Estimates, from a fitted model

# ML-estimated highest phonon frequency [cm⁻¹]; ML-estimated mean atomic volume [Å³ per atom]; ML-estimated Debye temperature [kelvin]; ML-estimated bulk modulus [gigapascals]; ML-estimated heat of formation [eV/atom]
Zn1.9Co0.1Cl 294 21 231 39.7 -0.73
W2NiYbO8 910 11.5 387 164 -2.5
Pt0.99C0.01Ge0.85Sb0.12Mg0.035 310 16.6 217 168 -0.43
MgCs2SeS 322 35 158 20.5 -1.5
CuC2S4 1329 20 208 15.9 0.09
InNi2PO6 (R3) 988 10.7 508 159 -1.9
RbTa(SiO3)3 1165 14.6 456 78 -3.0
Co2Fe 279 11.6 442 170 -0.06
Ti2Sc10KN13 734 12.0 688 173 -1.9
AlSrC 691 19.2 383 73 -0.25
CeNi2P2 (P4/nmm) 379 15.0 375 113 -1.1
Zn0.99Cd0.01Te 185 28 224 49.9 -0.60
Bi0.25Y0.75MnO3 (C2/c) 668 11.9 466 156 -2.7
Cu6Li7F19 615 10.1 438 58 -2.4
Mg2As1.52V0.48O7 1019 12.1 533 90 -2.3
Ba2SnFeO6 660 13.6 423 142 -2.4